At the ML-r²SCAN+rVV10 with HSE06 band edges level, GeS(001) on RbHoSe₂(0001) (remark: 4f levels left out) shows a ΔEv (film relative to the substrate) of -1.3 eV. According to ML-r²SCAN with HSE06 band edges, the interface between Hf₂Ni and diamond(110) (remark: this method failed a lab check) has an electron barrier height of 4.4 eV. According to ML-DFT (r2SCAN), Hf₆₀Co₁₀Si₃₀ metallic glass (remark: a learned potential made the glass) has a density of 11.5 g/cm³. At the ML-DFT (r2SCAN) level, the interface between PtBi and Ga₂AsP(001) shows a specific interfacial energy of 0.6 J/m^2. According to ML-DFT (r2SCAN), the (11-21) surface of Zr6FeP2 (P-62m) has a work function of 3.7 eV. At the ML-DFT-PBEsol level, the (10-3) surface of Pd3AgSi (P21/m) shows a surface energy σ of 1.4 J/m^2. According to ML-DFT (r2SCAN), the (1 1 0) surface plane of Mg₄SeO₇ (F4̄3m) has an ionization potential (IP) of 6.0 eV. According to ML-DFT (r2SCAN), Y₄Co₃Ga₁₆ (P4/mmm) has an unscreened plasma frequency of 2.8 eV. According to ML-DFT (r2SCAN), Li₄NH (I4₁/a) has a static dielectric constant κ of 11. At the ML-r²SCAN+U and HSE06 level, Sr2NiGe2O7 (P-421m) shows a static dielectric constant κ of 10. At the ML-r²SCAN+rVV10 level, the (0 0 1) surface plane of CsKSb₂Te₆S₆ (P2₁/c) shows an ionization potential (IP) of 4.9 eV. According to ML-DFT (r2SCAN), TlI₂ (P2₁/c) has an optical dielectric constant calculated with r2SCAN of 6.5.